Neural-network predictions for known or invented materials:

When BaCuAs2O7 [P-1] (at 300 K) is calculated with ML-r2SCAN, the ω at 50% κph accumulation is 44.9 cm^-1.